Approximate values from a learned model.

| formula | space group | theory | Young's modulus of elasticity [GPa] |
|---|---|---|---|
| cubic SrCe3 intermetallic | Pm-3m | ML-r²SCAN | 46.4 |
| rhombohedral strontium tin telluride Sr5Sn3Te8 | R-3m | ML-r²SCAN+rVV10 | 61 |
| tetragonal calcium copper oxide CaCu4O3 | I4/mmm | ML-r²SCAN | 66 |
| monoclinic Li2NiMn2CoO8 | C2/m | ML-r²SCAN | 188 |